Surrogate-model predictions

Task: estimate the ML-estimated HSE06 result for one N atom in an interstitial position adjacent to F at an interstitial site in 4H-SiC (P63mc) (remark: shallow levels aren't counted).
Answer: transition level above valence band (+1/0) 0.92 eV

Q: What does surrogate HSE06 give for a complex of tantalum replacing a hafnium atom and interstitial carbon in polar orthorhombic HfO2?
A: The complex binding energy, Ta_Hf(0) + C_i(-2) → Ta_Hf–C_i(-2) is 0.86 eV.

Q: What does estimated HSE06 give for the first-neighbour pair formed by Sb on the Si sublattice and one B atom in place of a host Zr atom in zircon, ZrSiO4 (remark: shallow levels aren't counted)?
A: The thermodynamic charge transition level (+1/0) from the valence band is 0.63 eV.

Task: estimate the ML-estimated r2SCAN result for the 0 state of Ru_int in bulk hexagonal BN.
Answer: energy barrier for diffusion (excluding formation) 0.31 eV